Estimated by a model fitted to DFT

Q: What does surrogate DFT-HSE06 give for Y on Hf's site next to interstitial Ni in monoclinic HfO2 in P21/c (remark: shallow levels aren't counted)?
A: The (2-/3-) defect level above the top of the valence band is 5.65 eV.

Task: estimate the ML-DFT-HSE06 result for the (Ca_{Si}–Cu_{i}) defect complex in α-quartz silica in P3221, #154 (remark: shallow levels aren't counted).
Answer: (-/3-) defect level above the top of the valence band 7.44 eV

Q: What does estimated DFT-HSE06 give for the (Be_{Si}–Ga_{C}) defect complex in 4H-silicon carbide (remark: shallow levels aren't counted)?
A: The (-/2-) defect level above the top of the valence band is 2.09 eV.

Q: What does ML-estimated DFT-HSE06 give for Al on Ti's site next to Ge on Ti's site in rutile TiO2 in P42/mnm (remark: shallow levels aren't counted)?
A: The (+/-) defect level above the top of the valence band is 0.37 eV.

Task: estimate the estimated DFT-HSE06 result for the (K_{Ga}–F_{i}) defect complex in zinc-blende gallium arsenide in F-43m, #216 (remark: shallow levels aren't counted).
Answer: (+/-) defect level above the top of the valence band 0.19 eV

Q: What does ML-estimated DFT-HSE06 give for the (Li_{W}–F_{i}) defect complex in 2H-tungsten disulfide (remark: shallow levels aren't counted)?
A: The (0/-) defect level above the top of the valence band is 0.17 eV.

Q: What does ML-DFT-HSE06 give for the (In_{Zr}–Ti_{Zr}) defect complex in m-zirconia (remark: shallow levels aren't counted)?
A: The (0/-) defect level above the top of the valence band is 0.67 eV.

Task: estimate the ML-DFT-HSE06 result for interstitial Cr next to interstitial N in C in Fd-3m (remark: shallow levels aren't counted).
Answer: (+/0) defect level above the top of the valence band 3.31 eV